Machine-learning estimates, not calculations

formula	space group	case	method	migration barrier [eV]
diamond-cubic C	Fd-3m, #227	vacancy-assisted diffusion of substitutional Sc on C sites, charge state +3	ML-predicted HSE06	7.92